compound  space group  system  functional  remark  result
Mg2PSe  Cmmm  arsenic-for-phosphorus substitution (AsP), Δμ at the growth limit of lowest defect ΔHf  ML-r2SCAN+rVV10 with HSE06 band edges  further charges may be stable  defect formation enthalpy with the Fermi energy at midgap 0.16 eV
TiNb3O  P4/nmm  -  ML-PBEsol  -  modulus of rigidity 56 GPa
NaSr5GeSe5  P2  strontium-on-germanium antisite (SrGe)  ML-r2SCAN with HSE06 band edges  further charges may be stable  charge-state transition level (+1/0) referenced to the VBM 0.41 eV
amorphous Si-Al-B-O (cation ratio Si:Al:B = 77:16:7)  -  -  ML-r2SCAN  a learned potential made the glass  εs 4.11
Ag2ScAlSe4  Pmn21  -  ML-r2SCAN+rVV10  -  effective mass of holes 1.44 mₑ
K3Ti2TlSiO3F10  C2  -  ML-r2SCAN+rVV10  -  modulus of rigidity 19.8 GPa
BiBa3N3  P63/m  -  ML-r2SCAN  -  modulus of rigidity 16.6 GPa
Co(0001) on Y2Si2O7(111) (thortveitite structure)  -  -  ML-r2SCAN+rVV10 with HSE06 band edges  -  Schottky barrier height for electrons 2.46 eV
Sr(111)/WO3(001) interface  -  -  ML-r2SCAN+rVV10  this method failed a lab check  work of separation 3.04 J m-2
Zn in the Ir matrix (T = 500 K)  -  -  ML-r2SCAN  -  ΔG_seg at grain boundaries -0.32 eV
SiGe (46.875% Ge)–GaAsSb (37.5% Sb) heterointerface on Ge(110)  -  -  ML-HSE06 + spin-orbit coupling  this method failed a lab check  conduction band offset of GaAs0.625Sb0.375 with respect to Si0.53125Ge0.46875 0.19 eV
Mg6Be2Hg9S17  Cc  -  ML-r2SCAN+rVV10  -  Tr(κL)/3 of the isotopically pure material at 300 K (BTE, r2SCAN functional) 0.60 W/m-K